RbInO2 (C2/c, no. 15) by ML-DFT-HSE06 → ion-clamped dielectric constant 3.2
Cd3TaP3O (Pnma, no. 62) by ML-DFT-HSE06 → ion-clamped dielectric constant 8.0
K12Ti12TeS29 (P-1, no. 2) by ML-r2SCANh → ion-clamped dielectric constant 6.1
gamma-tricalcium phosphate by ML-DFT-r2SCAN → ion-clamped dielectric constant 3.0
Mn5O8 (C2/m, no. 12) by ML-r2SCAN+U and HSE06 → ion-clamped dielectric constant 5.7
AlTaO3 (C2/m) by ML-DFT-HSE06 → ion-clamped dielectric constant 5.1
LaCoRuO6 (R3m, no. 160) by ML-DFT-HSE06 → ion-clamped dielectric constant 7.2
Rb3Al3Ga4Sb4P6 (P-3m1, no. 164) by ML-HSE06, on the structure from r2SCAN+rVV10 → electronic contribution to the relative permittivity at the HSE06 level 9
Mn2FeMoO6 (R3, no. 146) by ML-r2SCAN+U and HSE06 → ion-clamped dielectric constant 6.6
Cu2CdGeTeS3 (Cm, no. 8) by ML-HSE06, on the structure from r2SCAN → electronic contribution to the relative permittivity at the HSE06 level 7.8
SrMn2F6 (P-31m) by ML-r2SCAN+U and HSE06 → ion-clamped dielectric constant 2.1
AgZnGaS3 (I-42d, no. 122) by ML-DFT-r2SCAN → ion-clamped dielectric constant (r²SCAN) 5.9
Ca2Cu[La(OH)4]2(OH)4 (P-1, no. 2) by ML-DFT-HSE06 → ion-clamped dielectric constant 2.9
NiAl4GeO9 (Cc, no. 9) by ML-DFT-HSE06 → ion-clamped dielectric constant 3.3
Ba3V2O7 (P21/m, no. 11) by ML-DFT-r2SCAN → ion-clamped dielectric constant (r²SCAN) 4.5
Ca8Zn2Ge2O15 (Ama2, no. 40) by ML-DFT-HSE06 → ion-clamped dielectric constant 3.3